Surrogate-model predictions for materials that may not exist

- trigonal Fe4 Mn1 Zn1(10-10) slab [P-3m1]: an ML model of the study of adsorption in HSE06 (starting from r2SCAN's structures) E_ads of H2O (HSE06) -0.57 eV
- tetragonal Hg6 Na2 Os3 Pa1 Rb1 Y3(111) slab [P4/nmm]: an ML model of the study of adsorption in HSE06+D4 (starting from r2SCAN's structures) CO adsorption energy (HSE06+D4) -2.15 eV
- orthorhombic Ni1 Se5 Ta2(221) slab [Pmma]: ML-RPBE RPBE ΔE_ads(*O) 0.81 eV
- CdSnAs2 [I-42d], (110) surface: an ML model of the study of adsorption in HSE06+D4 (starting from r2SCAN's structures) CO adsorption energy (HSE06+D4) -0.33 eV
- tetragonal Pr1 Pt2 Sb2(112) slab [P4/nmm]: ML-RPBE RPBE ΔE_ads(*H) -0.11 eV
- tetragonal Mo2 N1 Ti1(001) slab [P4/nmm]: an ML model of the study of adsorption in HSE06 (starting from r2SCAN's structures) H adsorption energy (HSE06) 0.34 eV
- YRhB4 [Pbam], (041) surface: ML-BEEF-vdW, on RPBE's structures ΔE_OH* (BEEF-vdW) -1.46 eV
- triclinic Ag3 O4 Pd1 Y1(110) slab [P1]: ML-RPBE RPBE Ead(HCOO) -0.89 eV
- LiV4O5S3 [Cm], (001) surface: an ML model of the study of adsorption in HSE06+D4 (starting from r2SCAN's structures) HSE06+D4 adsorption energy of oxygen 1.99 eV
- MoInSi [Cmcm], (021) surface: ML-RPBE RPBE ΔE_ads(*O) -0.34 eV
- orthorhombic As1 Au3 Sr2(110) slab [Fmmm]: an ML model of the study of adsorption in HSE06 (starting from r2SCAN+rVV10's structures) O adsorption energy (HSE06) 0.37 eV
- monoclinic As1 Fe3 Mn13 Rh4 Sn3(100) slab [Pm]: an ML model of the study of adsorption in HSE06+D4 (starting from r2SCAN's structures) HSE06+D4 adsorption energy of hydrogen -0.65 eV
- cubic Al1 Zn3(110) slab [Fm-3m]: ML-RPBE RPBE Ead(OH) -0.43 eV
- monoclinic Ag1 Hg1 O2(10-6) slab [C2/m]: an ML model of the study of adsorption in HSE06+D4 (starting from r2SCAN's structures) HSE06+D4 adsorption energy of sulfur 0.32 eV
- tetragonal Fe1 Ga1 Hf2(110) slab [P4/mmm]: ML-RPBE RPBE ΔE_ads(*H) -0.80 eV
- monoclinic Pd3 Te4 V1(001) slab [P2/m]: ML-r2SCAN meta-GGA energy of fluorine adsorption with the regularized-restored SCAN (r²SCAN) functional 0.39 eV
- orthorhombic Al1 Fe5 Pt6(001) slab [Immm]: ML-RPBE RPBE Ead(CH3) 0.69 eV
- Ti6TaFe5 [Immm], (101) surface: an ML model of the study of adsorption in HSE06+D4 (starting from r2SCAN's structures) HSE06+D4 adsorption energy of hydrogen -1.20 eV
- hexagonal B2 Mn1(10-10) slab [P63/mmc]: ML-r2SCAN meta-GGA ΔE_CO* (r2SCAN) -2.13 eV
- tetragonal F4 Lu1 Na1(101) slab [P4/nbm]: ML-r2SCAN meta-GGA energy of fluorine adsorption with the regularized-restored SCAN (r²SCAN) functional 1.69 eV
- Li2Ni3Cu3 [Pmmm], (112) surface: an ML model of the study of adsorption in HSE06 (starting from r2SCAN's structures) E_ads of CO (HSE06) -2.36 eV
- DyCu4Ag [F-43m], (311) surface: an ML model of the study of adsorption in HSE06+D4 (starting from r2SCAN+rVV10's structures) HSE06+D4 adsorption energy of hydrogen -0.76 eV
- orthorhombic Ge1 P1 Ti1 V1(011) slab [Pmn21]: ML-RPBE RPBE Ead(OH) -1.08 eV
- tetragonal Ag2 Mg1 Sr5(213) slab [I4/mcm]: ML-RPBE RPBE ΔE_ads(*H) -0.54 eV
- monoclinic Ag2 Si1 Te4 Zn1(010) slab [Pc]: an ML model of the study of adsorption in HSE06+D4 (starting from r2SCAN's structures) HSE06+D4 adsorption energy of hydrogen 1.17 eV
- RhTe [R-3m], (0001) surface: ML-r2SCAN meta-GGA energy of chlorine adsorption with the regularized-restored SCAN (r²SCAN) functional 0.35 eV
- orthorhombic Ca1 Pd1 Sn1(111) slab [Pnma]: an ML model of the study of adsorption in HSE06 (starting from r2SCAN's structures) H adsorption energy (HSE06) -0.32 eV
- cubic B1 N3 Nb4(310) slab [Pm-3m]: ML-r2SCAN meta-GGA ΔE_CO* (r2SCAN) -1.56 eV
- cubic Al1 Ni3(111) slab [Pm-3m]: ML-r2SCAN meta-GGA ΔE_OH* (r2SCAN) -0.62 eV
- orthorhombic Cr1 Cu2 Ti3(001) slab [Cmmm]: ML-r2SCAN meta-GGA ΔE_OH* (r2SCAN) -2.29 eV
- orthorhombic Re1 Ti1 W2(112) slab [Immm]: ML-RPBE RPBE ΔE_ads(*O) -1.85 eV
- tetragonal As3 Cu1 Pt4 Y2(001) slab [P-4m2]: an ML model of the study of adsorption in HSE06 (starting from r2SCAN's structures) E_ads of CO (HSE06) -1.21 eV